Estimates, from a fitted model

For each compound: ML-estimated band gap energy [eV]; ML-estimated shear modulus [gigapascals]
TlTaO3, 2.57 79
Gd0.7Ce0.3Fe2BiO6, 1.89 65
Li2CuH6C2O9, 3.72 20
InTlS1.85O0.15, 2.35 15
Ag0.22Pb0.78Se, 0.37 21
GaN0.8As0.2 [P6_3mc], 1.87 90
BiSbSe2.73O0.27, 0.67 19
Zr2Sb2Te4Se3, 0.44 19
Sr2Ag5Sb3, 0.45 17
Ba2ScInSe5 [Cmc2_1], 2.16 23
K3ITe, 3.20 7.0
Na9Ca2Ta3Sn2O16, 3.76 47
Cu6Ni12Ge6O24, 2.35 52
Cs9Bi13S24, 1.31 14
Cu3PS2.27Se1.73, 1.86 31
S0.95O0.05As2, 1.70 10